# ML estimates for materials that may not exist

| Compound | Space group | Functional | Static dielectric constant κ |
|---|---|---|---|
| Ba3 Ge2 O9 Zr1 | P-3m1, no. 164 | ML-r²SCAN | 31 |
| La1 Nd1 O12 Te3 | P-1, no. 2 | ML-r²SCAN | 13 |